Within ML-r2SCAN+U on a learned potential's paths, diffusion of interstitial Bi in AlBiO3 (space group P2_1/c, monoclinic) (ion charge: 2, path: the easiest) is found to have a migration barrier of 0.70 eV.
Within ML-r2SCAN with HSE06 band edges, Th vacancy in CeTh3O8 (space group Pm-3m) (in the growth that favours it most) (remark: further charges may be stable) is found to have a formation energy with Fermi level in mid gap of 4.71 eV.